Rough figures, taken from calculations and perturbed at random.

[approximate r²SCAN] The dopant segregation energy (interface minus Si bulk) for Na as an interstitial at the interface of Si0.75Ge0.25 on Si(110) (1.19×10¹⁴ per cm²) (remark: the alloy is an ordered stand-in) is about -0.19 eV.
Q: What is the approximate HSE06 ΔE_seg (Al₀.₅Ga₀.₅As bulk → interface) for Be in place of Al or Ga at the interface of Al0.5Ga0.5As on GaAs(001) (1.56×10¹⁴ per cm²)? A: about -0.1 eV.
The predicted ΔE_seg (Si₀.₂₅Ge₀.₇₅ bulk → interface) for S in place of Ge or Si at the interface of Ge on Si0.25Ge0.75(001) (1.59×10¹⁴ per cm²) (remark: the alloy is an ordered stand-in), using approximate r²SCAN, is -0.06 eV.
In the case of S incorporated on Ge or Si sites at the boundary between the Si₀.₇₅Ge₀.₂₅ layer and the underlying Si(110) (1.19×10¹⁴ per cm²) (remark: the alloy is an ordered stand-in), the ΔE_seg (Si₀.₇₅Ge₀.₂₅ bulk → interface) from approximate r²SCAN is 0.0 eV.
Approximate r²SCAN puts the dopant segregation energy (interface minus Ge bulk) for the Ge/Si(111) heterojunction with Cl incorporated interstitially at the interface (1.95×10¹⁴ per cm²) (remark: another sort of site lies lower) at 0.00 eV.
